Surrogate-model predictions for materials that may not exist (not calculations):

We ran ML-r2SCAN meta-GGA on a-Nb60Si11H11C18 (mass density 1.909 g cm⁻³) (remark: a learned potential made the glass) and found that its static dielectric constant ε0 is 16.5.

We ran ML-r2SCAN meta-GGA on ZrRh3Si2 (C2/m) and found that its ρ(300 K) is 73 μΩ-cm.

When a crystalline Pt3WC4 gate electrode on HfSiO4 is calculated with ML-r2SCAN meta-GGA (remark: a learned potential made the glass), the unrelaxed work of adhesion is 0.94 J m-2.

We ran an ML model of a learned potential on a-Si36Sb10Se38Te16 and found that its density is 3.76 g/cm^3.

We ran ML-r2SCAN meta-GGA on a Nb3Pt gate electrode on Al2O3, with 7 O/nm² at the interface (remark: a learned potential made the glass; this method failed a lab check) and found that its effective metal work function is 4.55 eV.

We ran ML-r2SCAN meta-GGA on amorphous N50H19Si31 at 2.522 g/cm³ (remark: a learned potential made the glass) and found that its static dielectric constant ε0 is 6.73.

When a Pt(111) contact on trigonal La2O3(0001) is calculated with ML-r2SCAN+rVV10 with HSE06 band edges (remark: this method failed a lab check), the n-type Schottky barrier is 3.13 eV.

When the interchange of one In atom and one Pt atom in PtIn (Pm-3m) (charge: 0) is calculated with ML-r2SCAN meta-GGA, the swap energy ΔE_swap for two nearby atoms is 1.46 eV.

We ran ML-r2SCAN+rVV10 with HSE06 band edges on the SnO monolayer/Zr(10-10) interface (remark: this method failed a lab check) and found that its n-type Schottky barrier is 1.88 eV.

We ran ML-r2SCAN+rVV10 on PtC4N2H16Cl6 (Immm) and found that its electron effective mass is 1.98 m_e.

When Sr2MgZn2 (Immm) is calculated with ML-r2SCAN meta-GGA, the free-carrier plasma frequency is 4.33 eV.

We ran an ML model of a dielectric-dependent hybrid + spin-orbit coupling on the junction between β-Ga1.75In0.25O3 and β-Al1.25In0.5Ga0.25O3 on β-AlIn0.5Ga0.5O3(001) (remark: this method failed a lab check) and found that its conduction band offset Ec(β-Al1.25In0.5Ga0.25O3) − Ec(β-In0.25Ga1.75O3) is 0.59 eV.

When the (111) surface of Zr6Tl2C (Fm-3m) is calculated with ML-r2SCAN meta-GGA, the surface energy is 1.50 J m-2.

We ran ML-r2SCAN+rVV10 with HSE06 band edges on RuAl(110) on LiNbO3(11−20) (lithium niobate structure) and found that its n-type Schottky barrier is 1.06 eV.

When In2Si3B3 (Cmcm) is calculated with ML-r2SCAN meta-GGA, the free-carrier plasma frequency is 4.34 eV.

We ran ML-r2SCAN meta-GGA on Hf3Ti2MnC3 (F-43m) and found that its predicted Eg is 0.00 eV.